| Formula | Space group | Method | Average electron effective mass [mₑ] |
|---|---|---|---|
| triclinic C30H28CuN8O6S2 | P-1 | ML-r2SCAN+rVV10 | 23 |
| monoclinic RbTcBr5 | C2/c | ML-r2SCAN+rVV10 | 4 |